{"compound": "Sb", "space_group": "No. 166", "system": "single strontium impurity atom", "method": "ML-r²SCAN+rVV10", "solution energy referenced to the solute's elemental chemical potential [eV]": -1.16}
{"compound": "Cr", "space_group": "Im-3m", "system": "dilute Sc solute", "method": "ML-r²SCAN", "solution energy referenced to the solute's elemental chemical potential [eV]": 1.50}
{"compound": "In", "space_group": "No. 194", "system": "single gold impurity atom", "method": "ML-r²SCAN", "solution energy referenced to the solute's elemental chemical potential [eV]": 0.03}
{"compound": "Ta", "space_group": "No. 191", "system": "single germanium impurity atom", "method": "ML-r²SCAN", "solution energy referenced to the solute's elemental chemical potential [eV]": -0.79}
{"compound": "Ge", "space_group": "Im-3m", "system": "dilute Pd solute", "method": "ML-r²SCAN", "solution energy referenced to the solute's elemental chemical potential [eV]": -0.34}
{"compound": "fcc Zr", "system": "single copper impurity atom", "method": "ML-r²SCAN", "solution energy referenced to the solute's elemental chemical potential [eV]": 0.50}
{"compound": "Pt", "space_group": "Pm-3n", "system": "dilute S solute", "method": "ML-r²SCAN", "solution energy referenced to the solute's elemental chemical potential [eV]": 1.65}
{"compound": "face-centered cubic Zn", "system": "single tungsten impurity atom", "method": "ML-r²SCAN", "solution energy referenced to the solute's elemental chemical potential [eV]": 2.27}
{"compound": "Sn", "space_group": "No. 141", "system": "single ruthenium impurity atom", "method": "ML-r²SCAN", "solution energy referenced to the solute's elemental chemical potential [eV]": 0.96}
{"compound": "β-W", "system": "single platinum impurity atom", "method": "ML-r²SCAN", "solution energy referenced to the solute's elemental chemical potential [eV]": -0.06}
{"compound": "C", "space_group": "No. 194", "system": "single scandium impurity atom", "method": "ML-r²SCAN+rVV10", "solution energy referenced to the solute's elemental chemical potential [eV]": 5.05}